* V2C–InGaAs2(001) interface: ML-r2SCAN with HSE06 band edges (remark: this method failed a lab check) Schottky barrier height for electrons -0.09 eV
* NbPd3 on GaP(001): ML-r2SCAN with HSE06 band edges (remark: this method failed a lab check) Schottky barrier height for electrons 1.17 eV